Estimates for ideal, clean interfaces

| Formula | Theory | Work of separation W_sep [J m⁻²] |
|---|---|---|
| I4/mmm Pt2Si(100) on Pmmn RuB2(001) | ML-predicted r2SCAN+rVV10 | 3.62 |
| MgSb₂O₆ (100)/BaSe (100) | ML-predicted r2SCAN+rVV10 | 0.79 |